Predictions of a model fitted to DFT for materials that may not exist:

[ML-r2SCAN meta-GGA] Sr3Mo8Ge4 (space group I4/mmm, no. 139): incompressibility = 80 GPa
[ML-r2SCAN meta-GGA] Mg2GaNbO6 (space group I4/m, no. 87): static dielectric constant = 31
[an ML model of a dielectric-dependent hybrid+SOC] strontium hafnate/strontium stannate interface (substrate: BiSc0.25Lu0.75O3(001)) (remark: this method failed a lab check): band offset CBM(SrSnO3) − CBM(SrHfO3) = -2.5 eV
[ML-r2SCAN with HSE06 band edges] Be4ZnS5 (space group I-4m2, no. 119), sulfur-on-zinc antisite (remark: further charges may be stable): (0/-) charge transition level above the VBM = 2.3 eV
[ML-r2SCAN, without spin-orbit coupling, over all directions] SnSi7 (space group P-43m, no. 215): conduction-band effective mass = 0.3 m₀
[ML-r2SCAN+rVV10] Fr2RbBr3 (space group P-3m1, no. 164): E_f = -2.0 eV/atom
[ML-r2SCAN meta-GGA] MgGaAlSnN4 (space group I-4, no. 82): G-modulus = 89 GPa
[ML-r2SCAN meta-GGA] Cu9Al4KSi4Ga2S20 (space group P-1), temperature: 300: mean κ_lat at 300 K with no phonon–isotope scattering (r2SCAN phonon BTE) = 1.2 W/m·K
[ML-DFT (PBEsol)] Hf3Mo2Fe4Al3C6 (space group Cmcm, no. 63): G-modulus = 127 GPa
[ML-r2SCAN meta-GGA] Sr3CuB5O10(PO4) (space group P-1, no. 2): static dielectric constant = 8
[ML-r2SCAN+rVV10 with HSE06 band edges] trigonal SrZn2As2(0001)/orthorhombic ruthenium diantimonide (010) junction, coincidence cell 2: band offset VBM(SrZn2As2) − VBM(RuSb2) = 0.4 eV
[ML-r2SCAN+rVV10 with HSE06 band edges] Mg2TeSe (space group I-42d), Al on Mg's site, in the growth that favours it most (remark: further charges may be stable): formation energy (EF = Eg/2) = 0.0 eV
[ML-r2SCAN meta-GGA] TlGeSe2 (space group Pnma, no. 62): predicted bandgap = 1.1 eV
[ML-HSE06+SOC] In0.5Ga0.5As/In0.6875Ga0.3125P interface (substrate: GaAs(001)) (remark: this method failed a lab check): band offset CBM(In0.6875Ga0.3125P) − CBM(In0.5Ga0.5As) = 0.3 eV
[ML-r2SCAN with HSE06's shift] amorphous Ge–As–Te–S (47 at.% Ge, 17 at.% As, 28 at.% Te and 8 at.% S) (remark: a learned potential made the glass; this method failed a lab check): predicted band gap energy by the Tauc method = 0.4 eV
[ML-RPBE] Y3Rh2 (211) surface (space group I4/mcm, no. 140): hydrogen adsorption energy calculated with the RPBE functional = -0.7 eV